Estimates for ideal, clean interfaces

film of P4/mmm TiAl(001) on P4/mbm KAlF₄(001)
functional: ML-estimated r2SCAN+rVV10
remark: this method failed a lab check: work of separation
W_sep: 0.13 J/m^2

P63/mmc La(0001) on Pnma IrSi(010)
functional: ML-estimated r2SCAN+rVV10
W_sep: 3.72 J/m^2

film of R-3m B₆O(01-12) on Cmc2₁ Zn₂PN₃(100)
functional: ML-estimated r2SCAN+rVV10
W_sep: 3.12 J/m^2

Pnma ZrGe(010) on Pm-3m FeNi3(100)
functional: ML-estimated r2SCAN+rVV10
W_sep: 3.94 J/m^2

Pnnm Pd2B(101) on P-6m2 MoC(11-20)
functional: ML-estimated r2SCAN+rVV10
W_sep: 4.15 J/m^2

film of P2₁/c NdPO₄(001) on Fm-3m Rb₂PtCl₆(110)
functional: ML-estimated r2SCAN+rVV10
W_sep: 0.25 J/m^2

P6/mmm TaB2(10-12) on I-4 ZnIn2Te4(100)
functional: ML-estimated r2SCAN+rVV10
remark: this method failed a lab check: work of separation
W_sep: 1.61 J/m^2

Y(0001)/VB(101) (CrB type)
functional: ML-estimated r2SCAN+rVV10
remark: this method has passed no lab check, and failed one on pairs that react
W_sep: 3.18 J/m^2

film of Pnma Pd₃B(010) on Fd-3m HfMo₂(111)
functional: ML-estimated r2SCAN+rVV10
W_sep: 5.08 J/m^2

film of P6₃/mmc Ti₂AlC(0001) on P2₁2₁2 Pd₇Se₄(100)
functional: ML-estimated r2SCAN+rVV10
W_sep: 4.13 J/m^2

P6/mmm NbAu2(11-20) on P-1 Nb2Se9(001)
functional: ML-estimated r2SCAN+rVV10
remark: this method failed a lab check: work of separation
W_sep: 1.78 J/m^2

C2/m CuAl(001) on Fm-3m YSb(100)
functional: ML-estimated r2SCAN+rVV10
W_sep: 1.6 J/m^2

Fm-3m K2Se(111) on P42/mnm MgF2(101)
functional: ML-estimated r2SCAN+rVV10
W_sep: 0.34 J/m^2

Cmcm BaPd(010) on P42/m PdS(110)
functional: ML-estimated r2SCAN+rVV10
remark: this method failed a lab check: work of separation
W_sep: 1.97 J/m^2

film of P6/mmm SrPd₅(0001) on Fm-3m ScSe(100)
functional: ML-estimated r2SCAN+rVV10
W_sep: 2.67 J/m^2

film of I4/mcm W₅Si₃(110) on P6₃/mmc GaSe(0001)
functional: ML-estimated r2SCAN+rVV10
remark: this method failed a lab check: work of separation
W_sep: 0.81 J/m^2

film of Fm-3m Al(110) on P2₁3 OsSi(100)
functional: ML-estimated r2SCAN+rVV10
remark: this method failed a lab check: work of separation
W_sep: 3.47 J/m^2

I41/amd YSi2(001) on F-43m SiGe(110)
functional: ML-estimated r2SCAN+rVV10
remark: this method failed a lab check: work of separation
W_sep: 1.76 J/m^2

Sc(0001)/TiO₂(001) (brookite structure)
functional: ML-estimated r2SCAN+rVV10
remark: this method failed a lab check: a work of adhesion's change between two substrates
W_sep: 2.88 J/m^2

film of Pnma CaZrO₃(001) on R-3m NaInS₂(10-14)
functional: ML-estimated r2SCAN+rVV10
W_sep: 0.67 J/m^2

film of Cc Cu₂SiS₃(010) on Fm-3m KI(110)
functional: ML-estimated r2SCAN+rVV10
W_sep: 0.41 J/m^2

film of Cmcm MgTi₂O₅(110) on Pnna GeAsSe(001)
functional: ML-estimated r2SCAN+rVV10
W_sep: 0.35 J/m^2

R-3m PdCoO2(01-12) on R-3m PtCoO2(0001)
functional: ML-estimated r2SCAN+rVV10
W_sep: 3.79 J/m^2

film of Fd-3m Bi₂Ru₂O₇(110) on Cmcm CaSO₄(010)
functional: ML-estimated r2SCAN+rVV10
remark: this method failed a lab check: work of separation
W_sep: 0.52 J/m^2